Estimated by a model fitted to DFT

compound; functional; remark; work of interfacial separation per unit area [J m⁻²]
W5Si3-type W5Si3(101)/Na(110) interface; ML-r2SCAN+rVV10; this method has passed no lab check, and failed one on pairs that react; 1.5